Estimated by a model fitted to DFT

CrSi2 (10-10) covered by Mo3B2 (201) | ML-predicted r2SCAN+rVV10 (remark: this method failed a lab check: work of separation) | separation work: 4.46 J/m^2
P4/mbm Hf3Ge2(100) on Pnma Ca2Ge(100) | ML-predicted r2SCAN+rVV10 (remark: this method failed a lab check: work of separation) | separation work: 1.74 J/m^2
FeAl3Si2 (100) covered by Mo3B2 (100) | ML-predicted r2SCAN+rVV10 | separation work: 4.06 J/m^2
InS (100) covered by ZnSnAs2 (100) | ML-predicted r2SCAN+rVV10 | separation work: 0.28 J/m^2
Ni3Sn4 (001) covered by RhSi (110) | ML-predicted r2SCAN+rVV10 | separation work: 2.22 J/m^2
Y2Si2O7 (010) covered by Nb3B2 (111) | ML-predicted r2SCAN+rVV10 (remark: this method failed a lab check: work of separation) | separation work: 1.52 J/m^2
LuPd (110) covered by TiSi2 (021) (Cmcm) | ML-predicted r2SCAN+rVV10 | separation work: 2.8 J/m^2
RbHoO2 (10-14) covered by Hf (0001) | ML-predicted r2SCAN+rVV10 (remark: this method failed a lab check: work of separation) | separation work: 1.64 J/m^2